Estimates for ideal, clean interfaces

tetragonal TiAl (001) on orthorhombic PtSi (101); ML-r2SCAN+rVV10; interface separation energy: 4.3 J/m^2
cubic CoSi₂ (111) on trigonal SrZn₂As₂ (10-11); ML-r2SCAN+rVV10 (remark: this method failed a lab check: work of separation); interface separation energy: 1 J/m^2
Fm-3m PbSe(100) on C2/m SrBi2O4(100); ML-r2SCAN+rVV10; interface separation energy: 0.3 J/m^2
rhombohedral B₁₃C₂ (01-15) on tetragonal V₃B₂ (100); ML-r2SCAN+rVV10; interface separation energy: 4.9 J/m^2